Estimated by a model fitted to DFT

Within ML-estimated HSE06, a N atom occupying an O lattice site adjacent to a Se atom occupying an O lattice site in monoclinic hafnium oxide is found to have a pairing energy for neutral defects (isolated defects minus complex) of 0.7 eV.